{"formula": "AcCaO₃", "sg": "#167", "xc": "ML-r2SCAN+U", "interband ε2 (3 eV)": 0.153}
{"formula": "Y₄RhAu", "sg": "#123", "xc": "ML-r2SCAN", "width of hyperbolic range [eV]": 0.000}
{"formula": "Li₆Ca₃YHfTi", "sg": "#12", "xc": "ML-r2SCAN", "reflectance (450 nm) [%]": 58.9}
{"formula": "TeSe3", "sg": "P21/c", "xc": "ML-HSE06", "reflectance below the gap": 0.279}
{"formula": "Fe₄Nb₂Ga₃C₃", "sg": "#15", "xc": "ML-r2SCAN", "states at the Fermi level [per eV per atom]": 0.361}
{"formula": "In₃Sb₃Se₂S₄", "sg": "#40", "xc": "ML-r2SCAN", "r2SCAN gap without the coupling [eV]": 0.45}
{"formula": "NbVMn2", "sg": "Pmma", "xc": "ML-r2SCAN", "interband ε2 (1.25 eV)": 25.5}
{"formula": "Sr₂₄As₂₈Te₂₇", "sg": "#6", "xc": "ML-r2SCAN + SOC", "conduction spin splitting [meV]": 0.1}